Estimates for ideal, clean interfaces

ML-r2SCAN+rVV10 gives CaSO₄(100) covered by CsS(011) a work of separation of 0.31 J/m².